{"compound": "Cs6Zn3Xe2Br16", "space_group": "Pnma", "method": "ML-r2SCAN+rVV10", "hole mass [m_e]": 6}
{"compound": "Tl2ReO5", "space_group": "P321", "method": "ML-r2SCAN", "hole mass [m_e]": 3}